Calculated results with some random noise added

Compound, Symmetry, System, Theory, Remark, Result
cuprite Cu2O, -, "interstitial In diffusion, q = +1", approximate HSE, -, migration barrier in all three dimensions 0.53 eV
bixbyite In2O3, -, "interstitial Cr diffusion, q = +3, unpaired electrons: 3", approximate r²SCAN, "r2SCAN's barrier changed by -0.30 eV from the smaller supercell to the larger, so it may not be converged in the cell's size", migration barrier in all three dimensions 1.25 eV
GaN, P63mc, "Co migration by the interstitial mechanism, wurtzite, charge +2, unpaired electrons: 3", approximate r²SCAN, -, E_mig within the (0 0 1) plane 1.26 eV
4H-SiC, -, "diffusion of Si-site Se via Si vacancies, q = +1, unpaired electrons: 1", approximate r²SCAN, -, E_mig within the (0 0 1) plane 6.05 eV
bulk 2H-WS2, -, "interstitial La diffusion, q = +3", approximate HSE, "r2SCAN's barrier changed by -0.44 eV from the smaller supercell to the larger, so it may not be converged in the cell's size", E_mig within the (0 0 1) plane 1.9 eV
ZrO2, P21/c, "Be migration by the interstitial mechanism, monoclinic, charge +2", approximate HSE, -, migration barrier E_m in the [0 0 1] direction 0.44 eV
CdTe, F-43m, "K migration by the interstitial mechanism, zinc-blende, charge +1", approximate HSE, -, migration barrier in all three dimensions 0.95 eV
GaSb, -, "interstitial Co diffusion, q = +1, unpaired electrons: 2", approximate r²SCAN, "The search reached its limit of time before it had tried every likely hop, so a lower path is likelier than usual", migration barrier in all three dimensions 0.67 eV
zincblende ZnS, -, "interstitial Ta diffusion, q = +4, unpaired electrons: 1", approximate r²SCAN, "In r2SCAN a form with the displaced host atom further from the guest, or the host further rearranged, lies up to 0.2 eV below the lowest compact form", migration barrier in all three dimensions 0.6 eV
bixbyite Sc2O3, -, "interstitial C diffusion, q = +4", approximate HSE, -, migration barrier in all three dimensions 1.59 eV
α-quartz SiO2, -, "interstitial Mg diffusion, q = +2", approximate r²SCAN, -, migration barrier E_m in the [0 0 1] direction 0.37 eV
Nb, -, diffusion of Nb-site Al via Nb vacancies, approximate r²SCAN, -, migration barrier in all three dimensions 0.68 eV